Estimates for ideal, clean interfaces

ML-r2SCAN+rVV10 predicts that L12 Ni$_3$Si (100) with an α-MoGe$_2$ (101) overlayer has a work of separation of 4.59 J/m².
ML-r2SCAN+rVV10 gives cubic BaO (100) with a zinc-blende ZnTe (100) overlayer a work of separation of 0.71 J/m².
ML-r2SCAN+rVV10 predicts that the Ir (001)–AlN (10−10) (wurtzite structure) interface (remark: this method failed its lab check) has a work of separation of 3.36 J/m².
ML-r2SCAN+rVV10 gives P63/mmc Hf(0001) on P42/mnm IrO2(110) a work of separation of 5.69 J/m².
ML-r2SCAN+rVV10 gives Fd-3m LaNi2(110) on Fm-3m Au(111) a work of separation of 2.94 J/m².
ML-r2SCAN+rVV10 gives cubic SiGe (110) with a γ′-Cu$_3$Al (001) overlayer (remark: this method failed a lab check: work of separation) a work of separation of 2.24 J/m².
ML-r2SCAN+rVV10 predicts that tetragonal Ga$_2$AsP (100) [zincblende (110)] with a cubic Li$_2$AgSb (110) overlayer has a work of separation of 0.86 J/m².
ML-r2SCAN+rVV10 gives the Cd (0001)–TaB (101) (CrB structure) interface (remark: this method has passed no lab check, and failed one on pairs that react) a work of separation of 2.22 J/m².
ML-r2SCAN+rVV10 predicts that Pm-3m TbHg(100) on P42/mnm MgSb2O6(001) (remark: this method failed a lab check: work of separation) has a work of separation of 5.08 J/m².
ML-r2SCAN+rVV10 predicts that Cmmm BiTi8O7(010) on Fm-3m Xe(111) (remark: this method failed a lab check: work of separation) has a work of separation of 0.27 J/m².
ML-r2SCAN+rVV10 gives Immm Ti3B4(001) on R3m CsGeI3(11-20) (remark: this method failed a lab check: work of separation) a work of separation of 1.53 J/m².
ML-r2SCAN+rVV10 gives WC-type ZrTe (11-20) with a hexagonal AuSn (0001) overlayer a work of separation of 1.87 J/m².
ML-r2SCAN+rVV10 predicts that fcc Co (100) with a hexagonal MoC (10-10) overlayer has a work of separation of 5.42 J/m².
ML-r2SCAN+rVV10 gives AlB2-type YSi$_2$ (10-11) with an orthorhombic PtGe (001) overlayer a work of separation of 1.85 J/m².
ML-r2SCAN+rVV10 predicts that trirutile ZnSb$_2$O$_6$ (100) with an orthorhombic NbB (111) overlayer (remark: this method failed a lab check: work of separation) has a work of separation of 3.58 J/m².
ML-r2SCAN+rVV10 predicts that α-Pt$_2$Si (101) with a fcc Ag (100) overlayer has a work of separation of 2.28 J/m².
ML-r2SCAN+rVV10 gives α-MoB (001) with an orthorhombic PtGe$_2$ (110) overlayer a work of separation of 2.16 J/m².
ML-r2SCAN+rVV10 gives tetragonal PrOI (001) with a cubic LaMg (110) overlayer (remark: this method failed a lab check: work of separation) a work of separation of 0.38 J/m².
ML-r2SCAN+rVV10 predicts that tetragonal CoPt (001) with a trigonal PtSe$_2$ (0001) overlayer has a work of separation of 1.93 J/m².
ML-r2SCAN+rVV10 predicts that orthorhombic HfSi (210) with a cubic Nb$_3$Ge (100) overlayer has a work of separation of 3.82 J/m².
ML-r2SCAN+rVV10 gives Sn(100) on La2SiO5(−101) (X1 oxyorthosilicate structure) (remark: this method failed a lab check: a work of adhesion's change between two substrates) a work of separation of 0.52 J/m².
ML-r2SCAN+rVV10 gives α2-Ti$_3$Al (0001) with an orthorhombic Ni$_2$Ge (001) overlayer a work of separation of 4.58 J/m².
ML-r2SCAN+rVV10 gives defect chalcopyrite ZnAl$_2$Te$_4$ (100) with a cubic ZnGa$_2$O$_4$ (100) overlayer a work of separation of 1.29 J/m².
ML-r2SCAN+rVV10 predicts that the CuZn (110)–HfO$_2$ (−111) (baddeleyite structure) interface (remark: this method failed a lab check: a work of adhesion's change between two substrates) has a work of separation of 0.94 J/m².
ML-r2SCAN+rVV10 predicts that Fm-3m Mg2Ge(110) on P31c Si3N4(10-10) has a work of separation of 1.79 J/m².
ML-r2SCAN+rVV10 gives tetragonal FeGa$_3$ (111) with a hexagonal Li$_3$P (10-10) overlayer a work of separation of 1.22 J/m².
ML-r2SCAN+rVV10 predicts that RuAl(110) on TaN-ended TaN(10−11) (tungsten carbide structure) (remark: this method has passed no lab check, and failed one on pairs that react) has a work of separation of 3.82 J/m².
ML-r2SCAN+rVV10 gives orthorhombic NiGe (011) with a tetragonal Hf$_2$Ge (101) overlayer a work of separation of 2.76 J/m².
ML-r2SCAN+rVV10 predicts that P63/mmc C(0001) on Pm-3m BaSnO3(110) (remark: this method failed a lab check: work of separation) has a work of separation of 0.36 J/m².
ML-r2SCAN+rVV10 predicts that half-Heusler TmNiSb (110) with a cubic LaZn (110) overlayer (remark: this method failed a lab check: work of separation) has a work of separation of 2.05 J/m².
ML-r2SCAN+rVV10 predicts that α-Ti$_3$AlC$_2$ (0001) with a cubic Nb$_3$Sn (110) overlayer has a work of separation of 4 J/m².
ML-r2SCAN+rVV10 predicts that ferroelectric orthorhombic HfO$_2$ (110) with a monoclinic MgWO$_4$ (110) overlayer has a work of separation of 2.79 J/m².